These calculated values have been blurred a little, so none is exact.

This section concerns B on Mg's site next to F on O's site in MgO (Fm-3m) (remark: B_Mg–F_O can rearrange into a lower defect), whose charge-state transition level (1+/0) referenced to the VBM in approximate PBE0 is about 6.16 eV.
The CBM of Al0.375Ga0.625As relative to Al0.625Ga0.375As0.8125P0.1875 obtained with approximate HSE06 + spin-orbit coupling for the Al0.625Ga0.375As0.8125P0.1875/AlxGa1−xAs (x = 0.375) interface grown on GaAs(110) is 0.1 eV.
Estimated E_bind for (Mg_Ga-H_i)^0 from Mg_Ga^1- + H_i^1+ (> 0 is attractive) for the hydrogen-magnesium pair (H_i–Mg_Ga) in beta-Ga2O3 (approximate HSE06): about 0.64 eV.
In this work, the ΔEv (barrier for holes) for a-Al0.8Hf0.2O1.6 on 4H-SiC (remark: a learned potential made the glass) at the approximate r²SCAN with hybrid band edges level is about 3.02 eV.
The predicted metastable charge-state transition level (1-/2-) under the CBM for the vacancy-vacancy pair (V_Ga–V_As) in CuAu-type In0.5Ga0.5As (modeled as an ordered alloy), using approximate HSE06, is about 0.7 eV.
Evaluating the energy at the top of the highest solute-atom jump for vacancy-mediated beryllium diffusion on the magnesium sublattice in MgO (doubly negative) with approximate HSE06 gives 0.40 eV.
Approximate HSE06 predicts the [1 -1 -1] migration barrier for interstitial copper diffusion in garnet Y3Al5O12 (doubly positive, unpaired electrons: 1) to be 0.13 eV.
Estimated migration barrier in all three dimensions for interstitial magnesium diffusion in 3C-SiC (doubly positive) (approximate HSE06): 2.78 eV.
System: Cl_i at the In0.25Ga0.75N/GaN(0001) heterointerface (areal density 2.85 × 10¹⁴ cm⁻²); functional: approximate r2SCAN; ΔE_seg (In0.25Ga0.75N bulk → interface): -0.31 eV.
With the approximate r²SCAN+rVV10 functional, the interface separation energy for the cubic RuAl(110)/rhombohedral MgPdF6(01-12) interface (remark: this method failed a lab check: work of separation) works out to 3.36 J m⁻².
Based on approximate r2SCAN, the migration barrier in all three dimensions for vacancy-mediated germanium diffusion on the yttrium sublattice in bixbyite Y2O3 (doubly negative) is estimated at 2.74 eV.
Checked the approximate r2SCAN diffusion activation energy for Cu migration by the vacancy mechanism in W (Im-3m, bcc, on W's site, paired with a vacancy of W) and got about 5.56 eV.
For interstitial tantalum diffusion in zinc blende BAs (net charge 0, unpaired electrons: 1), approximate r2SCAN gives the migration barrier in all three dimensions as 2.6 eV.
For an inverse perovskite Ti3AlN(111)/trigonal HfS2(0001) stack (remark: this method failed a lab check: a barrier's change between two metals on one substrate), the p-type SBH at the approximate r²SCAN+rVV10 with HSE06 band edges level of theory is about 1.50 eV.
Turning to Bi in place of As at the interface of AlAs on GaAs(001) (0.78×10¹⁴ per cm²), the approximate r2SCAN change in band lineup (AlAs minus GaAs) amounts to about 0.0 eV.
We report the approximate HSE06 E_bind for EF at the VBM (> 0 is attractive) for the lithium-sodium pair (Li_i–Na_Zn) in ZnO (remark: a level of Na_Zn may be missing) as about 0.45 eV.
The approximate HSE06 functional places the E_bind for neutral defects (> 0 is attractive) for the oxygen-oxygen pair (O_S–O_S) in molybdenite (MoS2) (P6_3/mmc) at -0.05 eV.
For the hydrogen-hydrogen pair (H_i–H_i) in sinoite (Si2N2O), the approximate HSE06 metastable charge-state transition level (2+/1+) referenced to the VBM is about 4.0 eV.
